Surrogate-model predictions

- L12 CuAu$_3$(111)/body-centered tetragonal In(101) interface: ML-r2SCAN+rVV10 work of separation (WoS) 1.84 J m-2
- orthorhombic HfSi(001)/fcc Pt(111) interface: ML-r2SCAN+rVV10 work of separation (WoS) 4.88 J m-2